# Values estimated by a neural network for real and hypothetical materials

a-C₀.₄₇H₀.₅₃ (density 2.213 g/cm³)
functional: ML-r²SCAN+rVV10
remark: a learned potential made the glass
formation energy: 0.15 eV/atom

(113)-oriented Fe₂Se₃ surface (Pmmn)
functional: ML-r²SCAN+rVV10
surface energy: 0.34 J/m²